Values estimated by a neural network for known or invented materials (not simulated directly):

Au3Zn/BAs (110) interface | ML-r²SCAN with HSE06 band edges (remark: this method failed a lab check) | electron barrier: 1.49 eV
Sc5Ga3 (space group I4/mcm) | ML-DFT-r2SCAN | estimated band gap: 0.00 eV
amorphous La71Hf17Zr12 oxide | ML-DFT-r2SCAN (remark: a learned potential made the glass) | static dielectric constant: 25.2
film of hexagonal Ta2GaC (0001) on cubic BAs (110) | ML-r²SCAN+rVV10 with HSE06 band edges (remark: this method failed a lab check) | electron barrier: 1.13 eV
Cu3Sn4 (space group C2/m), (001) surface | ML-DFT-r2SCAN | work function: 4.35 eV
Ti3PtInAl (space group Pmn21), (110) surface plane | ML-BEEF-vdW, on RPBE's structures | adsorption energy of H by BEEF-vdW: -0.72 eV
LiBiSe2 (space group I41/amd) | ML-DFT-r2SCAN | formation energy: -0.77 eV/atom
tetragonal TaO2 (110) grown on TiSi2 (001) (Cmcm) | ML-r²SCAN+rVV10 (remark: this method failed a lab check) | work of separation: 1.56 J/m²
cubic Ca (100) grown on tetragonal Hf3Te2 (001) | ML-r²SCAN+rVV10 (remark: this method failed a lab check) | work of separation: 0.92 J/m²
amorphous SiO2/HfO2 with an oxide layer of 75% Ti and 25% Po | ML-DFT-r2SCAN (remark: a learned potential made the glass; this method failed a lab check; the HfO2 is largely crystalline) | threshold shift: -0.568 V
amorphous Y56Al25La16Mo3 oxide | ML-r²SCAN+rVV10 (remark: a learned potential made the glass) | Young's modulus: 106 GPa
Ba5Ti2N6 (space group P-1) | ML-DFT-r2SCAN | mean electron effective mass: 1.03 m_e
C11H9N3O (space group P-1) | ML-DFT-r2SCAN | electronic permittivity by r2SCAN: 3.14
Lu2ZrO5 (space group Pnma) | ML-DFT-HSE06 | estimated band gap: 4.92 eV
Ti2Lu2O7/4H-SiC stack | ML-r²SCAN with hybrid band edges (remark: a learned potential made the glass; this method failed a lab check) | electron barrier: -0.15 eV
Ba2Ca2Cl2O7 (space group C2221) | ML-DFT-r2SCAN | estimated band gap: 3.14 eV
bilayer PdSeO3 | ML-r²SCAN+rVV10 (remark: this method failed a lab check) | work of separation: 0.408 J/m²
monolayer WSSe (S side down) on Zn(0001) | ML-r²SCAN+rVV10 with HSE06 band edges (remark: this method failed a lab check) | electron barrier: 0.37 eV
KSbO3/KTaO3 heterojunction grown on KTaO3(001) | an ML model of a dielectric-dependent hybrid with spin–orbit coupling (remark: this method failed a lab check) | electron barrier from the first layer into the second: 2.55 eV
Ba2VN3 (space group C2/c) | ML-DFT-r2SCAN | static dielectric constant: 21.1
WP4O13 (space group P-1) | ML-DFT-r2SCAN | hole mass: 15.2 m_e
Ti2(SeO4)3 (space group P-1) | ML-r²SCAN+U and HSE06 | static dielectric constant: 13.1
Ta2V3CrCu2O13 (space group P-1), (01-1) surface plane, from the bulk band edges | ML-DFT-r2SCAN | ionization energy: 5.05 eV
CoNi2InC (space group P4/mmm), (100) surface plane | ML-r²SCAN+rVV10 | surface energy: 1.90 J/m2